Approximate values: calculated results with some random noise added.

The work of separation (WoS) for K(110) on Hf-ended SrHfO3(101) (orthorhombic perovskite structure) (remark: this method failed a lab check: a work of adhesion's change between two substrates), according to approximate r2SCAN+rVV10, is 0.74 J m⁻².
Property: work of separation (WoS); system: Ir(111) on CaF2(110) (fluorite structure) (remark: this method failed a lab check: a work of adhesion's change between two substrates); approximate r2SCAN+rVV10 value: about 0.91 J m⁻².
For the work of interfacial separation for Si3Ge(210) [P-4m2] [diamond structure (310)] covered by ZnCN2(100) [I-42d], the approximate r2SCAN+rVV10 value is about 1.28 J m⁻².
We consider HfO2(111) [Fm-3m] covered by C(0001) [P63/mmc] (remark: this method failed a lab check: work of separation), for which the approximate r2SCAN+rVV10 work of interfacial separation is 0.13 J m⁻².
The approximate r2SCAN+rVV10 result for the work of interfacial separation of Cc Cu2SnS3(010) on Pm-3m KHgF3(110) is about 0.95 J m⁻².
For the work of interfacial separation for Li2AgSb(110) [F-43m] covered by PdS(110) [P42/m], the approximate r2SCAN+rVV10 value is about 1.52 J m⁻².
Evaluating the work of separation (WoS) for the PtCoO2(01−12) (delafossite type)–Ag(111) interface with approximate r2SCAN+rVV10 gives about 1.5 J m⁻².
Our approximate r2SCAN+rVV10 estimate of the work of interfacial separation for Ti3B4(001) [Immm] covered by PtSn(10-11) [P63/mmc] is 3.90 J m⁻².
We report the approximate r2SCAN+rVV10 work of interfacial separation for I41/amd SrCu2O2(100) on Pnma YFeO3(110) as 1.4 J m⁻².
For the work of separation (WoS) for the N-terminated Ta2N(0001) (ε-Fe2N type)–Y(0001) interface (remark: this method failed its lab check), the approximate r2SCAN+rVV10 value is 3.45 J m⁻².
Our approximate r2SCAN+rVV10 estimate of the work of interfacial separation for TaNi2(001) [I4/mmm] covered by CoSi(100) [P213] is 4.8 J m⁻².
